Compound, Space group, Case, Method, Remark, Result
CdV4O10, P-1, -, ML-hybrid DFT (HSE06), -, electronic permittivity 4.73
CsMgPdF5, Imma, -, ML-hybrid DFT (HSE06), -, estimated band gap 2.99 eV
In0.3125Al0.6875As0.375Sb0.625/In0.6875Ga0.3125As0.625Sb0.375 heterostructure grown on GaSb(001), -, -, ML-HSE06 + spin-orbit coupling, this method failed a lab check, electron barrier from the first layer into the second -0.98 eV
AsGaP2, P-4m2, P self-interstitial, ML-r2SCAN with HSE06 band edges, further charges may be stable, transition level above valence band (+1/0) 0.49 eV
Ru, P6_3/mmc, dilute-limit Ag incorporation, ML-DFT (r2SCAN), -, heat of solution from its element 2.03 eV
In0.75Ga0.25As0.625P0.375/AlP0.4375Sb0.5625 on InP(110), -, -, ML-HSE06 + spin-orbit coupling, this method failed a lab check, electron barrier from the first layer into the second 0.66 eV
Si3SnGe2Pd15, C2/m, -, ML-DFT (r2SCAN), -, estimated band gap 0.00 eV
CsNi2F5, Immm, -, ML-DFT (r2SCAN), -, estimated band gap 2.64 eV
KBa2IO6, Fm-3m, (111) surface, ML-r2SCAN+rVV10, -, ionization energy 3.59 eV
Zn0.75Cd0.25S0.8125Te0.1875/AlGaSb (Al fraction 0.1875) heterostructure grown on GaAs(110), -, -, ML-HSE06 + spin-orbit coupling, this method failed a lab check, hole barrier from the first layer into the second -1.96 eV
MgNiZrO4, P1, -, ML-r2SCAN+U, -, energy of formation -2.83 eV/atom
KBaScPoO6, P4/nmm, -, ML-hybrid DFT (HSE06), -, estimated band gap 2.59 eV
Cs4Zn2Cd2GeO8, P63/mmc, -, ML-DFT (r2SCAN), -, mean lattice thermal conductivity with one isotope of each element at 300 K by the Boltzmann equation in r2SCAN 1.47 W/(m K)
CaTiO3, R-3, -, ML-r2SCANh, without LO-TO splitting, top optical phonon 699 cm-1
In0.4375Ga0.5625As0.9375Sb0.0625/MgSSe (Se fraction 0.5625) heterostructure grown on InP(001), -, -, ML-HSE06 + spin-orbit coupling, this method failed a lab check, hole barrier from the first layer into the second 2.04 eV
(001) SrCaAu3 surface, Cmcm, -, ML-DFT (r2SCAN), -, surface energy 0.73 J/m2
Ca3Si3Ag6Te4Se8, I-42m, -, ML-r2SCAN+rVV10, -, mean electron mass 0.268 m_e
Mg2SnGeAs2P2, P-1, at 300 K, ML-DFT (r2SCAN), -, isotopically pure lattice thermal conductivity 11.0 W/(m K)
Cs4Na6Ce5O15, R-3, -, ML-DFT (r2SCAN), -, electronic permittivity 3.76
1L-PtTe2/Ni(100) interface, -, -, ML-r2SCAN+rVV10, -, unrelaxed work of separation 1.89 J/m²
PbIr3Cu2, P4mm, -, ML-DFT (r2SCAN), -, shear modulus 59 GPa
ScNb2Pt9, P4/mmm, -, ML-DFT (r2SCAN), -, shear modulus 94 GPa
MgGe3Si4As2, C2, -, ML-r2SCAN+rVV10, -, bulk modulus 75 GPa
Mg3CdSe4, I-42m, "substitutional Cu impurity at the Se site, in the growth that favours it most", ML-r2SCAN with HSE06 band edges, further charges may be stable, formation energy with Fermi level in mid gap 2.57 eV